Estimates, from a fitted model

# ML-estimated energy gap [eV]; ML-estimated thermal conductivity [W/(cm K)]; ML-estimated volume per atom [Å³/atom]; ML-estimated Debye temperature [K]; ML-estimated electronic permittivity
TbH0.04Br2.96 = 4.7 0.0075 31.5 150 3.79
Ca2MoMgO6 = 2.7 0.0331 11.52 570 4.34
NdLi0.02Ag0.98OSe = 2.2 0.0158 19.11 250 6.8
BiEuO₄Sn = 1.8 0.0178 15.67 300 5.1
PSI = 2.3 0.0205 29.2 150 6.5
NaVCl3 = 2.9 0.0130 22.6 240 2.81
Co₀.₈Ge₀.₂I₂ = 2.3 0.0083 33.0 130 5.8
AuIn₅Se₈ = 1.1 0.0127 27.7 180 7.4
Sr₂Zn₀.₈₂Ni₀.₁₈TeO₆ = 4.1 0.0216 12.55 390 3.70
K(NH3)NH2 = 4.1 0.0271 10.70 350 2.35
Ge₀.₆₇Ca₀.₃₃Se = 1.5 0.0116 24.5 250 11.7
Rb3WClO4 = 5.1 0.0097 22.9 180 2.57
CuInS₄Sn = 1.2 0.0157 20.8 270 8.0
KSbTe2 = 0.50 0.0080 35.5 160 12.8
CeFO (P4/nmm, #129) = 3.1 0.0407 15.48 380 3.36
La₂Hf₀.₆₆Zr₁.₃₄O₇ = 4.8 0.0162 14.23 480 4.31
Al₂AsGa₇Sb₈ = 0.9 0.076 27.8 280 12.9
H₂O₂Sr = 6.2 0.081 11.96 340 2.63
Pm-3m Li3HTe0.25Se0.75 = 3.7 0.0192 13.54 420 4.82
Ga₃.₆Al₀.₄SnO₈ = 4.6 0.063 11.19 530 3.45
Tl₂InMn₀.₀₃Ga₀.₉₇Te₄ = 0.9 0.00456 31.4 140 11.5
Pt₀.₃Ge₂.₇Bi₃O₁₀.₅ = 3.0 0.0173 14.70 310 4.45
Ge₃IrP₃ = 1.3 0.104 17.39 430 16.0
KCaCS3Br = 3.9 0.0124 25.4 230 3.67